crystal; theory; remark; estimated Tauc gap [eV]
amorphous Ge57As12S31 (at.%); ML-r2SCAN with HSE06's shift; "a learned potential made the glass; this method failed a lab check"; 0.58